orthorhombic Cs₂PtSe₂ [#71]
functional: ML-r2SCAN+SOC
VB spin-splitting coefficient α: 0.0000 eV Å

Tl3NaF4 [Cmmm]
functional: ML-r2SCAN+SOC
VB spin-splitting coefficient α: 0.0000 eV Å

monoclinic CsHgI₂F [#11]
functional: ML-r2SCAN+SOC
VB spin-splitting coefficient α: 0.0000 eV Å

triclinic K₆Rb₆ZnCdSe₈ [#2]
functional: ML-r2SCAN+SOC
VB spin-splitting coefficient α: 0.0000 eV Å